Output of a DFT surrogate for known or invented materials (not simulated directly):

crystal, method, remark, VBM of the first layer relative to the second layer [eV]
GaAs/Al0.8125Ga0.1875As0.1875Sb0.8125 on InAs(001), ML-HSE06 + SOC, this method failed a lab check, 0.16